Estimates, from a fitted model

compound | ML-estimated thermal conductivity [W/m·K]
EuIF 1.35
SiAg4Te3O11 0.73
ZrRu0.99Au0.01 103
CsLaTi2S6 0.54
CdGeAs0.25P1.75 4.81
OsSeS5 3.80
KY2TlTeS3 1.22
KNi2Se3 2.14
Sc0.42Ho1.58Si2O7 3.60
Zr0.29Ti0.71RuSb 5.7
Er2Sc2Y2Si6O21 4.18
TaBr4 1.07
HfAgGe 11.1
ZnAlBSe4 3.11
Ba4ErB3O10 1.57
MgSnSb2 4.02
As2BeSi 63
Ba0.95Mg0.05CO3 2.05
SiTe3Br10 0.477
Yb3Co5O12 6.2
In0.38Ga0.62As 8.7
Ti4SiSn2 4.26
Al0.75Ga0.25P 27.2
PrHO2 2.89